{"formula": "a-Ge0.67Sc0.33O1.83", "xc": "ML-r²SCAN", "remark": "a learned potential made the glass", "ΔE_f [eV per atom]": -2.53}
{"formula": "ZrTi3O8", "sg": "Pca21, orthorhombic", "case": "(0 1 0) surface", "xc": "ML-r²SCAN", "surface energy [J m-2]": 1.15}
{"formula": "monolayer MoSe2 on Ag(110)", "xc": "ML-r2SCAN+rVV10", "work per unit area to rigidly separate the interface [J m-2]": 0.77}
{"formula": "La2Y2Zn2CuRh", "sg": "P3m1", "xc": "ML-r2SCAN+rVV10", "ΔH_f [eV per atom]": -0.39}
{"formula": "cubic FeSi (110) covered by tetragonal BaTiO3 (100)", "xc": "ML-r2SCAN+rVV10 with HSE06 band edges", "valence band offset (BaTiO3 relative to FeSi) [eV]": -2.30}
{"formula": "Zn2Co3InS8", "sg": "R-3m, rhombohedral", "xc": "ML-HSE06", "predicted energy gap [eV]": 1.94}
{"formula": "AcIrH4", "sg": "C2/c, monoclinic", "xc": "ML-r²SCAN", "conduction-band effective mass [m_e]": 0.62}
{"formula": "CaCu4Sb2", "sg": "P42/mnm, tetragonal", "case": "(3 1 0) surface", "xc": "ML-r²SCAN", "work function [eV]": 4.13}
{"formula": "Pd2Ag11Cu7", "sg": "P4/mmm, tetragonal", "xc": "ML-PBEsol", "ΔH_f [eV per atom]": 0.02}
{"formula": "FeCo4InB2", "sg": "I4/mcm, tetragonal", "case": "(0 0 1) surface", "xc": "ML-r²SCAN", "surface energy [J m-2]": 1.63}
{"formula": "SrNi2Zn2", "sg": "I4/mmm, tetragonal", "xc": "ML-r²SCAN", "remark": "without LO-TO splitting", "highest Γ-point phonon frequency [cm^-1]": 226}
{"formula": "SrZr2Pt2", "sg": "I4/mmm, tetragonal", "xc": "ML-r²SCAN", "predicted energy gap [eV]": 0.00}